Estimates from a network trained on simulations

ML-r2SCAN on a learned potential's paths gives migration of the O vacancy in SrNb2O6 (C2221, #20) (ion charge: -2, path: the easiest) an activation energy for migration of 0.89 eV.
ML-r2SCAN on a learned potential's paths gives migration of the Ag vacancy in Ag6C5 (P3112, #151) (path: the easiest) an activation energy for migration of 0.31 eV.